Estimates for ideal, clean interfaces

a film of Nb2Se3(10-1) on NbP(001) was studied in ML-predicted r2SCAN+rVV10, where its work of separation equals 2.58 J/m².